Properties predicted by machine learning for known or invented materials (not first-principles results)

When Na and Ta on each other's sites in Na3TaO4 (Pnma) (charge: 0) is calculated with ML-r2SCAN, the energy to exchange two nearby atoms is 3.53 eV.
We ran ML-HSE06 on monoclinic Y7GaO12 (C2/c) and found that its electronic permittivity is 3.56.
We ran ML-r2SCAN with HSE06 band edges on interstitial N in Si4CN4 (P21) (in the growth that favours it most) (remark: further charges may be stable) and found that its formation energy with Fermi level in mid gap is 6.40 eV.
We ran ML-HSE06 on tetragonal Rb2NbSi6O15 (P4/mbm) and found that its estimated band gap is 2.81 eV.
When orthorhombic Rb2HfAg2SeS3 (C222) is calculated with ML-r2SCAN+rVV10, the mean electron effective mass is 0.39 electron masses.
We ran ML-r2SCAN on AlBi2SbTeO9 (Fm-3m) and found that its static dielectric constant is 56.4.
We ran ML-r2SCAN on InAlSnO5 (C2/m) and found that its shear modulus is 66 GPa.
We ran ML-r2SCAN on orthorhombic BaAg10Zn2 (Fmmm) and found that its formation energy is -0.08 eV per atom.